Approximate values from a learned model for possibly hypothetical materials (not calculations)

β-(AlₓIn₁₋ₓ)₂O₃ (x = 0.75)/β-Lu₂O₃ heterostructure on a (010) β-Al₀.₅In₀.₅GaO₃ substrate by an ML model of a dielectric-dependent hybrid+SOC (remark: this method failed a lab check) -> conduction-band offset (second layer minus the first layer) 1.0 eV
CaSnₓTi₁₋ₓO₃ (x = 0.5)/LaScO₃ heterostructure on a (001) K₀.₅Na₀.₅Ta₀.₂₅Nb₀.₇₅O₃ substrate by an ML model of a dielectric-dependent hybrid+SOC (remark: this method failed a lab check) -> conduction-band offset (second layer minus the first layer) 1.5 eV